Estimates from a network trained on simulations for known or invented materials

YLu₄Nb₂O₁₁ (No. 71)
functional: ML-r²SCAN
plasma energy ħω_p: 1.23 eV

Ti2PtGa2 (P4/mbm)
functional: ML-r²SCAN
plasma energy ħω_p: 2.01 eV